compound, symmetry, system, theory, solution enthalpy referenced to the pure solute element [eV]
W, -, dilute Mg solute, ML-r2SCAN meta-GGA, 1.34
Mn, P4132, dilute Si solute, ML-r2SCAN meta-GGA, -0.84
Ag, -, dilute Ti solute, ML-r2SCAN meta-GGA, 0.60